Learned estimates of DFT results for possibly hypothetical materials:

According to ML-HSE06+SOC, CdS0.25Se0.4375Te0.3125/In0.5625Ga0.4375As0.5Sb0.5 on AlAs0.875Sb0.125(001) (remark: this method failed a lab check) has an Ev(first layer) - Ev(second layer) of -0.95 eV.

At the ML-r2SCAN meta-GGA level, melt-quenched amorphous WCoHfSi (atomic ratio W:Co:Hf:Si = 28:16:4:52) (remark: a learned potential made the glass) shows a formation energy E_f of -0.08 eV per atom.

According to an ML model of a dielectric-dependent hybrid+SOC, Ba0.5Sr0.5Sn0.25Ge0.75O3/KNbO3 on NaSbO3(001) (remark: this method failed a lab check) has an Ec(second layer) - Ec(first layer) of 0.52 eV.

According to ML-r2SCAN meta-GGA, the neutral oxygen vacancy in rubidium monoxide (Rb2O) (P42/mnm) (at the O-rich extreme) has a defect formation enthalpy ΔHf of 3.54 eV.

According to ML-PBEsol+U, scandium niobate (ScNbO4) (P-1) has an ε∞ of 5.27.

At the ML-r2SCAN with HSE06 band edges level, a rhodium interstitial defect in barium disilicide (BaSi2) (Pnma) (growth conditions giving the lowest defect formation energy) (remark: further charges may be stable) shows an energy of defect formation with the Fermi level at the gap centre of 1.96 eV.

According to ML-r2SCAN+rVV10, Pd(111) on a ScN(001) substrate (remark: this method failed a lab check) has a W_sep of 2.16 J m⁻².

According to ML-r2SCAN meta-GGA, the (001) surface of BaCu6Te6S (P2) has a *HCOO adsorption energy ΔE from r2SCAN of -1.59 eV.

According to ML-r2SCAN with HSE06's shift, amorphous Hf49Ge38Sb13 (remark: a learned potential made the glass; this method failed a lab check) has an estimated Tauc bandgap Eg of 2.21 eV.

According to ML-r2SCAN with HSE06 band edges, Hf on Au's site in CaAuF5 (C2/c) (remark: further charges may be stable) has a (0/1+) CTL above the VBM of 2.87 eV.

At the ML-r2SCAN meta-GGA level, Sr3Ag4Zr2 (C2/m) shows an estimated electronic band gap of 0.00 eV.

According to ML-r2SCAN+rVV10, the (1 1 2) surface of ordered YAg3OBr3.5Cl0.5 (P4mm) has an ionisation energy of 6.05 eV.